Estimated by a model fitted to DFT

D03 LaMg3 (100)/trigonal Ti3O (10-11) | estimated r²SCAN+rVV10 | ideal work of separation 2.34 J m⁻²
B2 TiRe (100)/cubic Ar (110) | estimated r²SCAN+rVV10 (remark: this method failed a lab check: work of separation) | ideal work of separation 0.23 J m⁻²